Estimates for ideal, clean interfaces

PbS (100)/BaNiO3 (11-20) by ML-predicted r2SCAN+rVV10 -> work of separation per unit area 0.8 J/m2
Nb (100)/NbAs (101) by ML-predicted r2SCAN+rVV10 -> work of separation per unit area 4.1 J/m2